Machine-learning estimates, not calculations

Within ML-predicted HSE06, Mo on Hf's site next to interstitial O in baddeleyite-type HfO2 is found to have a binding energy (positive if they attract) (Mo_Hf(+2) + O_i(+1) → Mo_Hf–O_i(+3)) of -0.74 eV.